Learned estimates of DFT results for materials that may not exist (not first-principles results)

| Compound | Theory | Remark | Interface separation energy [J m⁻²] |
|---|---|---|---|
| cubic TaN(100) covered by MgTe(10-10) | ML-r²SCAN+rVV10 | this method failed a lab check | 0.86 |
| tetragonal MoO2(101) covered by FeP2(101), fit 3 | ML-r²SCAN+rVV10 | this method failed a lab check | 2.95 |
| cubic CdSe(110) covered by KLuS2(10-14) | ML-r²SCAN+rVV10 | this method failed a lab check | 0.49 |
| CuInTe2(110) covered by Rb2Te(111), fit 2 | ML-r²SCAN+rVV10 | this method failed a lab check | 0.28 |
| CuGaSe2(101) covered by BaSrTi2O6(110) [perovskite (100)], fit 2 | ML-r²SCAN+rVV10 | this method failed a lab check | 0.66 |
| hexagonal CdSe(0001)A covered by PtSe2(0001) | ML-r²SCAN+rVV10 | this method failed a lab check | 0.34 |
| HfS2(0001) covered by Pt3Ge2(001) | ML-r²SCAN+rVV10 | this method failed a lab check | 0.49 |
| InGaSb2(100) [zincblende (110)] covered by SrHfO3(001) | ML-r²SCAN+rVV10 | this method failed a lab check | 0.95 |
| P-3m1 Zr5Te6(11-20) on P4/mmm MnPd(001) | ML-r²SCAN+rVV10 | this method failed a lab check | 2.20 |
| Fm-3m CaS(100) on F-43m InAs(110) | ML-r²SCAN+rVV10 | this method failed a lab check | 0.37 |
| BaNiO3(11-20) covered by Pt(111) | ML-r²SCAN+rVV10 | this method failed a lab check | 1.49 |
| R-3m Ba2PCl(0001) on R-3c In5Cl9(01-12) | ML-r²SCAN+rVV10 | this method failed a lab check | 0.46 |
| SiGe(110) covered by Mo5Si3(110) | ML-r²SCAN+rVV10 | this method failed a lab check | 3.21 |
| GaAs(110) covered by SrTl(110) | ML-r²SCAN+rVV10 | this method failed a lab check | 1.27 |
| Fm-3m Al(111) on Pm-3n Nb3Pt(110) | ML-r²SCAN+rVV10 | this method failed a lab check | 4.18 |
| P-6m2 TaN(10-10) on P-3m1 CaMg2N2(0001) | ML-r²SCAN+rVV10 | this method failed a lab check | 1.51 |
| MoSe2(0001) covered by BaCu2O2(100) | ML-r²SCAN+rVV10 | this method failed a lab check | 0.53 |
| CoAl2O4(100) covered by SiTe2(0001) | ML-r²SCAN+rVV10 | this method failed a lab check | 0.61 |
| LaP(100) covered by ScB12(110) | ML-r²SCAN+rVV10 | this method failed a lab check | 1.94 |
| Pm-3m BaNbO3(100) on Pm-3m YZn(100), fit 3 | ML-r²SCAN+rVV10 | this method failed a lab check | 2.46 |
| HfRu(100) covered by FeCo(110), fit 3 | ML-r²SCAN+rVV10 | this method failed a lab check | 4.27 |
| Cu(100) covered by HfRu(110), fit 3 | ML-r²SCAN+rVV10 | this method failed a lab check | 3.85 |
| YCuS2(100) covered by FeCo(110), fit 3 | ML-r²SCAN+rVV10 | this method failed a lab check | 1.54 |
| RuB(100) [Pm-3m] covered by cubic NbN(100) | ML-r²SCAN+rVV10 | this method failed a lab check | 4.60 |